{"formula": "monoclinic FeCr2Se4", "sg": "C2/m", "case": "temperature: 300 K", "xc": "ML-DFT-r2SCAN", "isotopically pure lattice thermal conductivity [W m⁻¹ K⁻¹]": 3.3}
{"formula": "orthorhombic SiAs2 (silicon diarsenide)", "sg": "Pbam", "case": "vanadium at the As position", "xc": "ML-r²SCAN+rVV10 with HSE06 band edges", "remark": "further charges may be stable", "(-/0) acceptor level above the valence band [eV]": 0.93}
{"formula": "La2ZrTe5", "sg": "Pnma", "case": "Te on La's site, in the growth that favours it most", "xc": "ML-r²SCAN+rVV10 with HSE06 band edges", "remark": "further charges may be stable", "E_form (EF at midgap) [eV]": 1.37}
{"formula": "glassy germanium tantalum silicon niobium oxide (Ge0.52Ta0.19Si0.17Nb0.12O2.155)", "xc": "ML-r²SCAN+rVV10", "remark": "a learned potential made the glass", "Young's modulus (Y) [GPa]": 57}
{"formula": "monoclinic Sr2PrTa2Ag7S12", "sg": "C2", "xc": "ML-DFT-r2SCAN", "optical dielectric constant": 6.30}
{"formula": "Na9Pa3Be2F28", "sg": "P1", "xc": "ML-DFT-r2SCAN", "predicted bandgap [eV]": 4.55}
{"formula": "Pd(111) bonded to ZrO2-terminated BaZrO3(001)", "xc": "ML-r²SCAN+rVV10", "remark": "this method failed a lab check", "ideal work of separation [J m⁻²]": 1.37}
{"formula": "cubic InAs(110) on a Zr3SiC2(0001) (P63/mmc) substrate", "xc": "ML-r²SCAN+rVV10", "remark": "this method failed a lab check", "ideal work of separation [J m⁻²]": 2.85}
{"formula": "junction between In0.375Al0.125Ga0.5As0.9375Sb0.0625 and InAlAs (37.5% In), coherently strained to (001)-oriented GaAs", "xc": "ML-HSE06 + spin-orbit coupling", "remark": "this method failed a lab check", "VBO (first layer − the second layer) [eV]": 0.39}
{"formula": "amorphous Hf54Y46 oxynitride with 50% N", "xc": "ML-r²SCAN+rVV10", "remark": "a learned potential made the glass", "Young's modulus (Y) [GPa]": 130}
{"formula": "NiMoO4", "sg": "C222", "xc": "ML-r²SCAN+U", "K0 [GPa]": 92}
{"formula": "tetragonal K3Rh4Nb4(301) slab", "sg": "I4/mmm", "xc": "ML-r²SCAN+rVV10", "surface energy σ [J m⁻²]": 0.66}
{"formula": "trigonal Cs3ZnCuHgCl9", "sg": "P-3m1", "xc": "ML-DFT-HSE06", "predicted bandgap [eV]": 1.98}
{"formula": "rhombohedral CdCl2 (cadmium chloride)", "sg": "R-3m", "case": "Cl vacancy migration, ion charge: -1, path: the easiest", "xc": "ML-r²SCAN+U+rVV10 on a learned potential's paths", "migration energy [eV]": 0.74}
{"formula": "orthorhombic Ba2Mg4Ga2PtRh", "sg": "Imm2", "xc": "ML-DFT-r2SCAN", "mean linear CTE at 300 K [ppm/K]": 15.2}
{"formula": "monoclinic Cu2HgSiTe4(010) slab", "sg": "Pc", "xc": "ML-DFT-r2SCAN", "IP [eV]": 4.82}